All values below are estimates from a machine-learned model of what the named method would give, not calculations or measurements. Some random noise has been added.

Property: binding energy (positive if they attract) (between neutral defects); system: a defect pair of lanthanum at the cadmium position and chromium at the cadmium position (La_Cd–Cr_Cd) in zinc blende cadmium telluride; ML-DFT-HSE06 value: 0.72 eV.
Estimated binding energy of the complex (positive = bound) for neutral pair from neutral constituents for a defect pair of an interstitial molybdenum atom and an interstitial molybdenum atom in rutile titania (P42/mnm, No. 136) (ML-DFT-HSE06): 0.47 eV.
The binding energy (positive if they attract) (between neutral defects) for a defect pair of C on the Hf site and a Ti interstitial defect in HfZrO₄ (No. 7, ordered mixed crystal), according to ML-DFT-HSE06, is about 4.0 eV.
According to ML-DFT-HSE06, the E_bind for neutral defects (> 0 is attractive) for an Ag interstitial defect neighboring Br incorporated on the F sublattice (Ag_i–Br_F) in cubic CaF2 equals -0.14 eV.
For a system consisting of F incorporated on the Te sublattice complexed with In incorporated on the Cd sublattice in zinc blende cadmium(II) telluride, the ML-DFT-HSE06 complex binding energy (positive means attraction) for neutral pair from neutral constituents is 0.5 eV.
Evaluating the binding energy of the complex for neutral defects (positive = bound) for a Cu(Ga)-Zr(i) pair in CuAu-I ordered In0.5Ga0.5As (modeled as an ordered alloy) with ML-DFT-HSE06 gives 2.1 eV.
We report the ML-DFT-HSE06 binding energy of the complex for neutral pair from neutral constituents (positive = bound) for a nearest-neighbor Zr_Hf–Nb_Hf pair in ferroelectric orthorhombic hafnium dioxide as about 0.7 eV.
Property: binding energy (neutral pair relative to its separate neutral parts, positive if bound); system: a single Cl atom replacing S and Zn at a site normally held by W side by side in 1L-WS2; ML-DFT-HSE06 value: 3.00 eV.
At the ML-DFT-HSE06 level, the pair binding energy (energy cost of separating the pair) for neutral pair from neutral constituents for the zinc-copper pair (Zn_Mo–Cu_i) in 2H-MoS2 (P6_3/mmc, hexagonal) is 1.1 eV.
ML-DFT-HSE06 | the nearest-neighbour configuration of one Ta atom in place of a host Mo atom and the Zn adatom in 1L-MoS2 | pair stabilization energy (energy saved by combining two neutral defects into a neutral complex) | about 1.87 eV
The table lists the ML-DFT-HSE06 E_bind (positive if bound) for neutral pair from neutral constituents for a F_i-Mn_i pair in rutile (titania) as 3.6 eV.
If you need the E_bind (positive = bound) for neutral defects for a vacancy of O next to interstitial W in rhombohedral LaAlO3 (R-3c), ML-DFT-HSE06 gives 2.9 eV.
